Values estimated by a neural network for materials that may not exist (not first-principles results).

ML-r2SCAN+U on a learned potential's paths run on MnTa2O6 (manganese tantalum oxide) (Pbcn), O vacancy diffusion, ion charge: -2, path: the easiest finished: migration barrier E_m = 1.14 eV
ML-HSE06 on a learned potential's paths run on CdZrWO6 (cadmium zirconium tungsten oxide) (P-31c), Cd vacancy diffusion, ion charge: 2, path: the easiest finished: migration barrier E_m = 1.87 eV
ML-r2SCAN on a learned potential's paths run on MgRu5 (P63/mcm), Mg migration by the interstitial mechanism, path: the easiest finished: migration barrier E_m = 0.51 eV
ML-r2SCAN+rVV10 on a learned potential's paths run on NbNi2As3 (niobium nickel arsenide) (Pmc21), Ni vacancy diffusion, path: the easiest finished: migration barrier E_m = 1.46 eV
ML-r2SCAN on a learned potential's paths run on C14H13IN2PdS (P-1), H migration by the vacancy mechanism, charge: 3, path: the easiest finished: migration barrier E_m = 0.72 eV
ML-r2SCAN on a learned potential's paths run on NiMoO4 (nickel molybdenum oxide) (P2/c), O vacancy diffusion, ion charge: -2, path: the easiest finished: migration barrier E_m = 1.12 eV
ML-HSE06 on a learned potential's paths run on MoLuO4Br (C2/m), Br vacancy diffusion, ion charge: -1, path: the easiest finished: migration barrier E_m = 1.10 eV
ML-r2SCAN on a learned potential's paths run on Al2Mg5P3O12F7 (P21/c), Mg hopping between interstitial positions, ion charge: 2, path: the easiest finished: migration barrier E_m = 1.38 eV
ML-r2SCAN on a learned potential's paths run on Mg2SnO4 (magnesium tin oxide) (P4122), Mg vacancy diffusion, ion charge: 2, path: the easiest finished: migration barrier E_m = 0.80 eV
ML-r2SCAN on a learned potential's paths run on Ti2InN (P6/mmm), N migration by the vacancy mechanism, path: the easiest finished: migration barrier E_m = 3.26 eV
ML-r2SCAN on a learned potential's paths run on ZrSi (zirconium silicide) (Cmcm), Si hopping between interstitial positions, path: the easiest finished: migration barrier E_m = 1.19 eV
ML-r2SCAN on a learned potential's paths run on Ti7Rh6B8 (titanium rhodium boride) (P6/m), B hopping between interstitial positions, path: the easiest finished: migration barrier E_m = 1.02 eV